Neural-network predictions for real and hypothetical materials.

formula & symmetry & system & theory & remark & result \\
\hline
Ni$_{7}$GaAs$_{2}$Te$_{2}$ & I4/mmm & (112) facet & ML-r²SCAN & - & surface formation energy 0.95 J m⁻² \\
amorphous Zr68Nb32 oxide & - & - & ML-r²SCAN+rVV10 & a learned potential made the glass & formation energy -3.38 eV/atom \\
junction between In$_{x}$Ga$_{1-x}$Sb (x = 0.0625) and ZnTe grown on GaSb(110) & - & - & ML-HSE06 + spin-orbit coupling & this method failed a lab check & valence-band edge of In$_{0.0625}$Ga$_{0.9375}$Sb above that of ZnTe 0.81 eV \\
SiGeO4 & I41/amd & (101) surface, from the bulk band edges & ML-HSE & - & IP 8.86 eV \\
ScAgO$_{2}$ & R$\bar{3}$m & - & ML-HSE & - & ε$_{inf}$ 4.78 \\
TaAl$_{3}$ deposited on H-terminated diamond (001) & - & - & ML-r²SCAN with HSE06 band edges & this method failed a lab check & φ$_{Bn}$ 4.86 eV \\
bcc Cr & - & Se in dilute solid solution & ML-r²SCAN & - & solution energy referenced to the solute's elemental chemical potential 1.61 eV \\
CdSe$_{2}$O$_{5}$ & C2/c & - & ML-HSE & - & ε$_{inf}$ 3.39 \\
CaAgMgF$_{6}$ & P4$_{2}$nm & - & ML-r²SCAN & without LO-TO splitting & highest Γ-point phonon frequency 510 cm⁻¹ \\
ScNi$_{2}$Al$_{2}$ & I4/mmm & - & ML-r²SCAN & - & resistivity ρ at 300 K 14.8 μΩ·cm \\
Rh$_{2}$Sn deposited on F-terminated diamond (001) & - & - & ML-r²SCAN & - & interface energy -2.90 J m⁻² \\
Mg$_{2}$TaWO$_{6}$ & R3 & (21$\bar{3}$1) facet, from the bulk band edges & ML-r²SCAN+U & - & IP 4.87 eV \\
Cs$_{2}$HfF$_{6}$ & P$\bar{3}$m1 & - & ML-r²SCAN & - & ε$_{inf}$ 2.22 \\
C$_{13}$H$_{12}$FVO & C2 & - & ML-HSE & - & predicted electronic band gap 3.32 eV \\
Li$_{5}$Ag$_{10}$Bi$_{3}$S$_{12}$ & P$\bar{4}$3n & antisite Bi on the S sublattice & ML-r²SCAN with HSE06 band edges & further charges may be stable & (0/1+) level relative to the valence band maximum 0.53 eV \\
Y$_{5}$Ge$_{3}$ deposited on c-BN (001) & - & - & ML-r²SCAN with HSE06 band edges & this method failed a lab check & φ$_{Bn}$ 3.31 eV \\